Machine-learning estimates, not calculations

fluorite CaF2, interstitially diffusing Co in charge state 0 by estimated HSE06 -> migration barrier 1.16 eV
α-Al2O3, As substituting O and migrating via a O vacancy, q = +1 by surrogate r2SCAN -> long-range migration barrier 2.9 eV
3C-SiC, substitutional K on the Si sublattice diffusing with a Si vacancy in charge state -2 by estimated HSE06 -> migration enthalpy 4.3 eV
GaN (P63mc), W migration by the interstitial mechanism, wurtzite, charge +4 by ML-r2SCAN -> activation energy for migration 1.46 eV
ZnTe, Pd in interstitial configuration [0], zinc-blende by ML-predicted HSE06 -> rate-limiting migration barrier 0.45 eV